ML-r2SCAN+rVV10 gives P-4m2 InGaP2(100) [zincblende (110)] on I4/mmm Ba2SnO4(001) (remark: this method failed a lab check) an ideal work of separation (W_sep) of 0.59 J m⁻².

ML-r2SCAN+rVV10 gives cubic ZrC(100) deposited on tetragonal TiSb2(110) (remark: this method failed a lab check) an ideal work of separation (W_sep) of 1.64 J m⁻².

ML-r2SCAN+rVV10 gives R-3m Y2C(0001) on Amm2 KNbO3(100) (remark: this method failed a lab check) an ideal work of separation (W_sep) of 1.58 J m⁻².

ML-r2SCAN+rVV10 gives cubic TiN(100) deposited on orthorhombic In4Te3(010) (remark: this method failed a lab check) an ideal work of separation (W_sep) of 0.42 J m⁻².

ML-r2SCAN+rVV10 gives cubic RuSi(110) deposited on hexagonal C(0001) (remark: this method failed a lab check) an ideal work of separation (W_sep) of 0.37 J m⁻².

ML-r2SCAN+rVV10 predicts that rock-salt PaN(100) deposited on cubic MgPd(110) (remark: this method failed a lab check) has an ideal work of separation (W_sep) of 2.10 J m⁻².

ML-r2SCAN+rVV10 predicts that trigonal MgCl2(0001) deposited on scheelite-type HfGeO4(112) (remark: this method failed a lab check) has an ideal work of separation (W_sep) of 0.25 J m⁻².

ML-r2SCAN+rVV10 predicts that Fd-3m LuRh2(100) on P63/mmc BN(0001) (remark: this method failed a lab check) has an ideal work of separation (W_sep) of 0.69 J m⁻².

ML-r2SCAN+rVV10 gives Fm-3m HfN(100) on Pm-3m BaSnO3(100), fit 3 (remark: this method failed a lab check) an ideal work of separation (W_sep) of 3.28 J m⁻².

ML-r2SCAN+rVV10 gives tetragonal Sr2Nb5O9(001) deposited on anti-ThCr2Si2-type La2BiO2(101) (remark: this method failed a lab check) an ideal work of separation (W_sep) of 1.47 J m⁻².

ML-r2SCAN+rVV10 gives hexagonal WN(10-10) deposited on hexagonal AlN(11-20) (remark: this method failed a lab check) an ideal work of separation (W_sep) of 1.82 J m⁻².

ML-r2SCAN+rVV10 predicts that trigonal ZrTe2(0001) deposited on cubic Si(111) (remark: this method failed a lab check) has an ideal work of separation (W_sep) of 0.94 J m⁻².

ML-r2SCAN+rVV10 gives C2/c Y2MoO6(100) on Fm-3m MgS(100) (remark: this method failed a lab check) an ideal work of separation (W_sep) of 0.83 J m⁻².

ML-r2SCAN+rVV10 gives Pmc21 InGaN2(110) [wurtzite (10-10)] on P42/mnm RuO2(101) (remark: this method failed a lab check) an ideal work of separation (W_sep) of 1.73 J m⁻².

ML-r2SCAN+rVV10 predicts that rhombohedral B6As(10-11) deposited on rhombohedral La4Ti3O12(01-12) (remark: this method failed a lab check) has an ideal work of separation (W_sep) of 1.69 J m⁻².

ML-r2SCAN+rVV10 predicts that I4/mmm In(101) on Ia-3 B2O3(110) (remark: this method failed a lab check) has an ideal work of separation (W_sep) of 0.22 J m⁻².

ML-r2SCAN+rVV10 predicts that P4/mmm TiAlN2(110) [rock salt (100)] on Pm-3m LaAlO3(110) (remark: this method failed a lab check) has an ideal work of separation (W_sep) of 1.47 J m⁻².

ML-r2SCAN+rVV10 predicts that P42/mnm GeO2(100) on Fm-3m RbF(100) (remark: this method failed a lab check) has an ideal work of separation (W_sep) of 0.22 J m⁻².

ML-r2SCAN+rVV10 predicts that trigonal MgCl2(0001) deposited on A15 Nb3Te(110), lattice match 2 (remark: this method failed a lab check) has an ideal work of separation (W_sep) of 0.58 J m⁻².

ML-r2SCAN+rVV10 predicts that trigonal MgCl2(0001) deposited on tetragonal Fe2B(001) (remark: this method failed a lab check) has an ideal work of separation (W_sep) of 0.29 J m⁻².

ML-r2SCAN+rVV10 predicts that cubic SnF3(110) deposited on 4H-CdBr2(0001) [4H polytype] (remark: this method failed a lab check) has an ideal work of separation (W_sep) of 0.12 J m⁻².

ML-r2SCAN+rVV10 gives Pnma Tl2BeF4(001) on Fd-3m Mg2GeO4(110) (remark: this method failed a lab check) an ideal work of separation (W_sep) of 1.30 J m⁻².

ML-r2SCAN+rVV10 gives B2 TbMg(100) deposited on orthorhombic Sb2S3(100) (remark: this method failed a lab check) an ideal work of separation (W_sep) of 3.93 J m⁻².

ML-r2SCAN+rVV10 gives Fm-3m Ar(100) on P63/mmc Ru(10-10) (remark: this method failed a lab check) an ideal work of separation (W_sep) of 0.38 J m⁻².

ML-r2SCAN+rVV10 gives cubic PbS(111) deposited on tetragonal FeNi(001) (remark: this method failed a lab check) an ideal work of separation (W_sep) of 1.79 J m⁻².

ML-r2SCAN+rVV10 predicts that Pm-3m Ti3AlN(110) on P-6m2 WC(10-10) (remark: this method failed a lab check) has an ideal work of separation (W_sep) of 5.58 J m⁻².

ML-r2SCAN+rVV10 predicts that orthorhombic MoO3(100) deposited on cubic NaCl(100) (remark: this method failed a lab check) has an ideal work of separation (W_sep) of 0.20 J m⁻².

ML-r2SCAN+rVV10 predicts that fcc Ag(100) deposited on tetragonal Bi2O2Se(103), lattice match 2 (remark: this method failed a lab check) has an ideal work of separation (W_sep) of 0.98 J m⁻².

ML-r2SCAN+rVV10 predicts that tetragonal Ni2B(211) deposited on tetragonal VNi3(112) (remark: this method failed a lab check) has an ideal work of separation (W_sep) of 5.03 J m⁻².

ML-r2SCAN+rVV10 gives tetragonal Sr2TiO4(001) deposited on cubic ZnS(110) (remark: this method failed a lab check) an ideal work of separation (W_sep) of 0.81 J m⁻².

ML-r2SCAN+rVV10 gives α-Pt2Si(101) deposited on cubic PbS(100) (remark: this method failed a lab check) an ideal work of separation (W_sep) of 1.09 J m⁻².

ML-r2SCAN+rVV10 predicts that tetragonal AlInP2(001) [zincblende (100)] deposited on Mn5Si3-type Y5Si3(0001) (remark: this method failed a lab check) has an ideal work of separation (W_sep) of 2.45 J m⁻².